Estimated by a model fitted to DFT

## cubic GaAs [F-43m], diffusion of interstitial carbon, zinc-blende, doubly negative
estimated r²SCAN results
migration barrier: 0.97 eV

## SiC [P63mc], Lu migration by the vacancy mechanism, 4H, on C's site, paired with a vacancy of C, charge +1
ML-estimated r²SCAN results
migration barrier: 6.35 eV

## cubic Y2O3 [Ia-3], diffusion of interstitial hafnium, bixbyite, net charge +4
ML-predicted r²SCAN results
migration barrier: 2.05 eV

## SrTiO3 [I4/mcm], Si migration by the vacancy mechanism, tetragonal, on O's site, paired with a vacancy of O, charge 0
ML-HSE results
migration barrier: 1.61 eV

## cubic GaSb [F-43m], vacancy-assisted diffusion of substitutional scandium on gallium sites, zinc-blende, triply negative
ML-estimated r²SCAN results
migration barrier: 1.9 eV

## cubic CdTe [F-43m], vacancy-assisted diffusion of substitutional titanium on cadmium sites, zinc-blende, net charge 0
estimated HSE results
migration barrier: 1.55 eV

## cubic CaF2 [Fm-3m], diffusion of interstitial gallium, fluorite-type, triply positive
ML-r²SCAN results
migration barrier: 1.96 eV

## cubic Sc2O3 [Ia-3], vacancy-assisted diffusion of substitutional hafnium on scandium sites, bixbyite, doubly negative
ML-r²SCAN results
migration barrier: 3.22 eV

## Cu2O [Pn-3m], Co migration by the interstitial mechanism, cuprite, charge +2
surrogate r²SCAN results
migration barrier: 0.61 eV

## ZrSiO4 [I41/amd], Ag migration by the interstitial mechanism, zircon-type, charge 0
ML-predicted r²SCAN results
migration barrier: 0.07 eV

## rhombohedral Al2O3 [R-3c], vacancy-assisted diffusion of substitutional tungsten on aluminum sites, corundum, net charge 0
ML-estimated r²SCAN results
migration barrier: 2.95 eV

## monoclinic HfO2 [P21/c], vacancy-assisted diffusion of substitutional yttrium on hafnium sites, monoclinic, net charge -5
ML-predicted r²SCAN results
migration barrier: 2.69 eV

## cubic AlAs [F-43m], diffusion of interstitial niobium, zinc-blende, net charge +5
estimated HSE results
migration barrier: 2.58 eV

## tetragonal SnO [P4/nmm], diffusion of interstitial iodine, tetragonal, singly negative
ML-predicted r²SCAN results
migration barrier: 0.32 eV

## cubic InP [F-43m], diffusion of interstitial tungsten, zinc-blende, doubly positive
surrogate HSE results
migration barrier: 1.39 eV

## orthorhombic YF3 [Pnma], diffusion of interstitial lanthanum, orthorhombic, triply positive
surrogate r²SCAN results
migration barrier: 2.02 eV

## NiSi [Pnma], C migration by the vacancy mechanism, orthorhombic, on Ni's site, paired with a vacancy of Ni
ML-estimated r²SCAN results
migration barrier: 2.04 eV

## hexagonal AlN [P63mc], vacancy-assisted diffusion of substitutional sulfur on nitrogen sites, wurtzite, net charge +4
ML-r²SCAN results
migration barrier: 2.79 eV

## cubic Si [Fd-3m], diffusion of interstitial platinum, diamond-cubic, doubly positive
ML-estimated HSE results
migration barrier: 0.92 eV

## monoclinic ZrO2 [P21/c], vacancy-assisted diffusion of substitutional beryllium on zirconium sites, monoclinic, net charge -6
ML-estimated r²SCAN results
migration barrier: 1.86 eV

## cubic C [Fd-3m], vacancy-assisted diffusion of substitutional lithium on carbon sites, diamond-cubic, doubly negative
surrogate r²SCAN results
migration barrier: 6.76 eV

## hexagonal ZnO [P63mc], diffusion of interstitial copper, wurtzite, doubly positive
ML-r²SCAN results
migration barrier: 0.53 eV

## trigonal SiO2 [P3221], diffusion of interstitial bismuth, α-quartz, singly negative
surrogate r²SCAN results
migration barrier: 0.74 eV

## cubic Ge [Fd-3m], diffusion of interstitial molybdenum, diamond-cubic, doubly positive
ML-predicted r²SCAN results
migration barrier: 0.99 eV